According to an ML model of a dielectric-dependent hybrid with spin–orbit coupling, a SrTiO3/AgNbO3 heterostructure, pseudomorphic on LaScO3(001) (remark: this method failed a lab check) has a ΔEv (first layer relative to the second layer) of -0.43 eV. At the ML-HSE06 with spin–orbit coupling level, a Zn0.625Mg0.375S0.125Se0.875/Zn0.8125Hg0.1875Se heterostructure, pseudomorphic on In0.25Ga0.75As(001) (remark: this method failed a lab check) shows a ΔEc (second layer relative to the first layer) of -0.61 eV.